Machine-learning estimates, not calculations

diamond cubic Si, defect pair of the Si self-interstitial and Fe at a substitutional site
functional: estimated HSE06
remark: shallow levels aren't counted
transition level below conduction band (+2/0): 0.65 eV